Surrogate-model predictions

crystal, theory, interfacial work of separation [J/m^2]
P2/c GdTaO4(010) on P-3m1 Pr2O2S(0001), ML-estimated r2SCAN+rVV10, 1.29